These calculated values have been blurred a little, so none is exact

approximate DFT-HSE06 gives a nearest-neighbor C_{Si}–C_{Si} pair in 4H-SiC in P6_3mc, no. 186 a binding energy (energy released on pairing) for C_{Si}^0 + C_{Si}^0 + h⁺ → (C_{Si}-C_{Si})^+1 of 0.36 eV.

approximate DFT-HSE06 gives a vacancy of O next to interstitial H in hexagonal La2O3 in P-3m1 a binding energy (energy released on pairing) for V_{O}^+2 + H_{i}^+1 → (V_{O}-H_{i})^+3 of 0.15 eV.